Estimates for ideal, clean interfaces

| crystal | functional | remark | ideal work of separation (W_sep) [J m⁻²] |
|---|---|---|---|
| titanium monoboride (001) with a tantalum carbide (100) overlayer | ML-predicted r2SCAN+rVV10 | - | 4.55 |
| yttrium monosilicide (111) with a titanium aluminide (110) overlayer | ML-predicted r2SCAN+rVV10 | - | 2.27 |
| tantalum tetratelluride (100) with a lanthanum bismuthide (100) overlayer | ML-predicted r2SCAN+rVV10 | - | 0.68 |
| Pm-3n Nb3Te(110) on Fm-3m Rb2S(110) | ML-predicted r2SCAN+rVV10 | this method failed a lab check: work of separation | 1.32 |
| copper germanium telluride (010) with a cadmium(0001) overlayer | ML-predicted r2SCAN+rVV10 | - | 0.55 |
| Co2FeAl(111) with a manganese antimonide (10-10) overlayer | ML-predicted r2SCAN+rVV10 | - | 3.15 |
| t-HfO2(100) with a scandium tantalate (110) overlayer | ML-predicted r2SCAN+rVV10 | - | 2.95 |
| Fm-3m DyH2(110) on Pnma YCrO3(100) | ML-predicted r2SCAN+rVV10 | this method failed a lab check: work of separation | 2.27 |